ML-HSE06 predicts that NaHg$_{2}$AlS$_{4}$ (I$\bar{4}$2m) has an electronic part of the relative permittivity (ε$_{el}$) of 5.4.
ML-r2SCAN predicts that HgBe$_{5}$I$_{12}$ (P1) has an electronic part of the relative permittivity (ε$_{el}$) of 3.6.
ML-HSE06 predicts that BaMnInF$_{7}$ (P2$_{1}$/c) has an electronic part of the relative permittivity (ε$_{el}$) of 2.3.
ML-r2SCAN predicts that Ca$_{2}$Si$_{2}$As$_{3}$P (C2) has an optical dielectric constant calculated with r2SCAN of 9.
ML-r2SCAN gives Cs$_{7}$Au$_{5}$O$_{2}$ (Immm) an electronic part of the relative permittivity (ε$_{el}$) of 4.2.
ML-HSE06 predicts that La$_{4}$Tl$_{3}$CrSe$_{4}$O$_{24}$ (P1) has an electronic part of the relative permittivity (ε$_{el}$) of 3.4.
ML-r2SCAN gives RaMgTe2 (I4/mcm) an optical dielectric constant calculated with r2SCAN of 5.9.
ML-r2SCAN gives Ho$_{2}$CdO$_{4}$ (P222) an electronic part of the relative permittivity (ε$_{el}$) of 4.2.
ML-HSE06, on the structure from r2SCAN+U predicts that Ca$_{2}$NbO$_{3}$ (P$\bar{3}$m1) has an electronic part of the relative permittivity (ε$_{el}$) of 5.2.
ML-r2SCAN predicts that Rb$_{4}$TeO$_{5}$ (R$\bar{3}$c) has an optical dielectric constant calculated with r2SCAN of 2.9.
ML-r2SCAN predicts that Cu$_{3}$TaO$_{2}$S$_{2}$ (F$\bar{4}$3m) has an optical dielectric constant calculated with r2SCAN of 5.9.
ML-HSE06 gives RbBaMgB5O10 (C2/m) an electronic part of the relative permittivity (ε$_{el}$) of 2.5.
ML-r2SCAN+U predicts that Ra2GdUO6 (Fm-3m) has an electronic part of the relative permittivity (ε$_{el}$) of 4.3.
ML-HSE06 gives MgMnGa4Se8 (P-4) an electronic part of the relative permittivity (ε$_{el}$) of 6.0.
ML-r2SCAN+U and HSE06 predicts that SnWO$_{4}$ (I4$_{1}$md) has an electronic part of the relative permittivity (ε$_{el}$) of 6.3.
ML-r2SCAN predicts that K4ZnO3 (Imm2) has an optical dielectric constant calculated with r2SCAN of 3.0.
ML-HSE06, on the structure from r2SCANh gives PdZrO3 (C2) an optical dielectric constant ε$_{∞}$ calculated with HSE06 of 5.8.
ML-PBEsol+U gives Gd$_{2}$ZrO$_{5}$ (Cmcm) an electronic part of the relative permittivity (ε$_{el}$) of 4.0.
ML-r2SCAN predicts that YB$_{2}$SN$_{5}$ (P2$_{1}$2$_{1}$2$_{1}$) has an electronic part of the relative permittivity (ε$_{el}$) of 4.8.
ML-HSE06 predicts that Sb3O4Cl (P2/c) has an electronic part of the relative permittivity (ε$_{el}$) of 4.5.
ML-r2SCANh predicts that NbIrSi (F-43m) has an electronic part of the relative permittivity (ε$_{el}$) of 17.
ML-HSE06 gives MgTa3TiTl7CdO18 (R-3m) an electronic part of the relative permittivity (ε$_{el}$) of 6.6.
ML-r2SCANh gives Li4Zn3Sn2O9 (Imma) an electronic part of the relative permittivity (ε$_{el}$) of 3.5.
ML-r2SCANh gives Gd$_{2}$Te$_{4}$O$_{11}$ (C2/c) an electronic part of the relative permittivity (ε$_{el}$) of 4.2.
ML-HSE06 predicts that Ba4RhNbO8 (Cmmm) has an electronic part of the relative permittivity (ε$_{el}$) of 4.6.
ML-r2SCAN+U and HSE06 gives Sr$_{4}$SbAsRh$_{2}$O$_{12}$ (P$\bar{1}$) an electronic part of the relative permittivity (ε$_{el}$) of 5.3.
ML-HSE06 predicts that CaNb4O10 (P1) has an electronic part of the relative permittivity (ε$_{el}$) of 7.3.
ML-r2SCAN predicts that Eu$_{2}$Ti$_{2}$O$_{7}$ (P4$_{3}$2$_{1}$2) has an optical dielectric constant calculated with r2SCAN of 5.5.
ML-r2SCAN and r2SCAN+rVV10 gives Ga$_{2}$Ag$_{2}$Sn$_{5}$Se$_{14}$ (P1) an electronic part of the relative permittivity (ε$_{el}$) of 7.6.
ML-r2SCAN gives Au$_{2}$HfTe$_{3}$ (Cmc2$_{1}$) an optical dielectric constant calculated with r2SCAN of 13.
ML-r2SCAN+U and HSE06 predicts that Ca$_{2}$Mn$_{2}$O$_{7}$ (P$\bar{1}$) has an electronic part of the relative permittivity (ε$_{el}$) of 3.9.
ML-r2SCAN predicts that Ag$_{3}$Mg$_{2}$TaO$_{6}$ (C2/m) has an optical dielectric constant calculated with r2SCAN of 5.1.